Calculated results with some random noise added

According to approximate hybrid DFT (HSE06), a Ga–Mg defect pair (Ga_Zr–Mg_Zr) in monoclinic ZrO₂ [P2₁/c] (remark: the host may rearrange around Ga_Zr–Mg_Zr(0); the host may rearrange around Ga_Zr–Mg_Zr(-1)) has an acceptor ionization energy (0/−1) of 1.33 eV.
According to approximate hybrid DFT (HSE06), C on Si's site next to P on Si's site in diamond cubic Si [Fd-3m] has a transition level ε(+1/0) measured from the VBM of 0.52 eV.